Crystal, Symmetry, Functional, Hydrostatic pressure coefficient of the energy gap [meV/GPa]
trigonal Ba2BeSi2O7, P321, ML-r2SCAN, 61
rhombohedral sodium niobium nitride NaNbN2, R-3m, ML-r2SCAN, -4
monoclinic yttrium cadmium fluoride Y7CdF23, Pm, ML-r2SCAN, 38
orthorhombic GaOF, Pmmn, ML-r2SCAN+rVV10, 45
orthorhombic NaRhGeS4, Imma, ML-r2SCAN, 6
Na4Mn2(P2O7)Cl6, P-3m1, ML-r2SCAN+U, -22
C2H8Br2CuN4, C2/c, ML-r2SCAN+rVV10, -24
tetragonal SrMgPF, P4/nmm, ML-r2SCAN, -5